Output of a DFT surrogate for possibly hypothetical materials (not simulated directly):

According to ML-r²SCAN+U, Pb2SnMoO6 in C2, monoclinic has a compression modulus of 118 GPa.
At the ML-r²SCAN level, Ra2RuH6(1 1 0) in Fm-3m, cubic shows a specific surface energy of 0.55 J m-2.